Output of a DFT surrogate for real and hypothetical materials (not first-principles results)

MgPO3F [R-3]
functional: ML-r2SCAN+rVV10
Young's modulus E: 86 GPa

HgCoCa6O6 [R3]
functional: ML-DFT-r2SCAN
Young's modulus E: 129 GPa

Y5Ag2B7Rh3 [Pm]
functional: ML-DFT-r2SCAN
Young's modulus E: 160 GPa

NbVPd4O12 [P-1]
functional: ML-r2SCAN+U
Young's modulus E: 188 GPa